Surrogate-model predictions

Calculations on ScZr3Rh4 [Pmmm] with ML-r2SCAN meta-GGA yield a ΔH_f (incl. SOC) of -0.86 eV per atom.
Calculations on Hf3ZrBrN4Cl3 [C2] with ML-r2SCAN+rVV10 and r2SCAN yield a maximum IR mode intensity of 4328 km/mol.
With ML-r2SCAN+rVV10, we obtain for La6IrBr10 [P-1] a separation of the two highest valence bands in the VBM spin channel of 0.195 eV.
Calculations on CaScH5 [C2/c] with ML-r2SCAN meta-GGA yield a mean longitudinal optical phonon energy of 100.4 meV.